Estimates, from a fitted model

# ML-estimated formation enthalpy [eV/atom]; ML-estimated compression modulus [gigapascals]
germanium(II) oxide (GeO) | -1.41 39.6
NdO12 | -0.56 22.5
NbAl$_{1.65}$Au$_{0.35}$ | -0.47 159
Ti2FeTe5 | -0.62 38.4
Pd13Zn41 | -0.39 114
PPt$_{2}$ | -0.44 211
La$_{2}$Hf$_{2}$Se$_{7}$ | -1.85 66
rubidium tetrachloropalladate(II) (Rb$_{2}$PdCl$_{4}$) | -1.65 13.6
TlCa$_{2}$Ta$_{6}$SbO$_{21}$ | -2.85 167
Ir(CrO4)2 | -1.33 41.2
Sr$_{2}$S | -1.61 31.3
InSi | 0.08 59
In$_{0.2}$V$_{0.8}$F$_{4}$ | -2.83 17.8
Ca$_{2}$Ce$_{2}$O$_{7}$ | -3.48 131
K$_{2}$MnNbAgF$_{12}$ | -2.81 31.9
MnTiF6 | -3.35 15.3
BaLiN (Pnma) | -0.57 42.9
Pd$_{5}$O$_{3}$ | -0.42 177
ZrAg$_{3}$ | -0.10 109
Li$_{0.1}$Hf$_{0.9}$O | -2.81 206
GeBr$_{3.85}$F$_{0.15}$ (Pa-3) | -0.78 8.2
BaY | -0.01 18.1
KTe$_{3}$ | -0.48 16.1
NiWSe$_{4}$ (Cmcm) | -0.40 50
gallium(I) chloride (GaCl) | -0.92 17.6
Eu14Si19 | -0.67 61
Ce$_{2}$HfAl | -0.29 50
Eu$_{0.6}$Ba$_{0.4}$O | -3.09 88
Cu$_{3}$In | -0.06 116
CrTeO5 (Pbcm, orthorhombic) | -1.52 81
MgH | -0.12 43.4
K$_{8}$Fe$_{2}$PtO$_{9}$ | -1.57 47.3